Surrogate-model predictions

When BaCu2Se2(001) covered by CuAl(10-1) is calculated with ML-r²SCAN+rVV10 (remark: this method failed a lab check: work of separation), the work of interfacial separation is 2.35 J m-2.

We ran ML-r²SCAN+rVV10 on PdCu3(100) covered by Hf2Te(001) and found that its work of interfacial separation is 2.19 J m-2.

We ran ML-r²SCAN+rVV10 on P63/mmc Ru(0001) on R-3m KErS2(0001) (remark: this method failed a lab check: work of separation) and found that its work of interfacial separation is 0.45 J m-2.

We ran ML-r²SCAN+rVV10 on YRh2(110) covered by nickel arsenide (10-10) and found that its work of interfacial separation is 2.88 J m-2.